Estimates for ideal, clean interfaces

Mn₂Au(001) [I4/mmm]/CsPbF₃(100) [Pm3̄m] junction by ML-estimated r2SCAN+rVV10 (remark: this method failed a lab check: work of separation) → work of separation 1.08 J/m²
P6/mmm AlB2(0001) on F-43m GaAs(111)B by ML-estimated r2SCAN+rVV10 (remark: this method failed a lab check: work of separation) → work of separation 1.43 J/m²
TaSb₂(001) [C2/m]/FeAl₆(100) [Cmcm] junction by ML-estimated r2SCAN+rVV10 → work of separation 2.56 J/m²
HfGeO₄(001) [I4₁/a]/ZnWO₄(010) [P2/c] junction by ML-estimated r2SCAN+rVV10 → work of separation 1.37 J/m²
Ta₃N₅(001) [Cmcm]/Ge(111) [Fd3̄m] junction by ML-estimated r2SCAN+rVV10 → work of separation 1.38 J/m²
YGa₂(0001) [P6/mmm]/Nb₂Se₃(101̄) [P2₁/m] junction by ML-estimated r2SCAN+rVV10 → work of separation 2.08 J/m²
ZnGeAs₂(110) [I4̄2d]/KBr(110) [Fm3̄m] junction by ML-estimated r2SCAN+rVV10 → work of separation 0.27 J/m²
NbP(001) [I4₁md]/LaZn(100) [Pm3̄m] junction by ML-estimated r2SCAN+rVV10 → work of separation 3.48 J/m²
Fm-3m DyH2(110) on I4/mmm NbGa3(112) by ML-estimated r2SCAN+rVV10 → work of separation 1.94 J/m²
Fm-3m Co2MnGa(110) on Ibam SiS2(110) by ML-estimated r2SCAN+rVV10 (remark: this method failed a lab check: work of separation) → work of separation 0.56 J/m²
Fm-3m Cu(111) on Pcca BiGaO3(001) by ML-estimated r2SCAN+rVV10 (remark: this method failed a lab check: work of separation) → work of separation 0.95 J/m²
CaZn₂As₂(0001) [P3̄m1]/ZnV₂O₆(201) [C2/m] junction by ML-estimated r2SCAN+rVV10 → work of separation 0.73 J/m²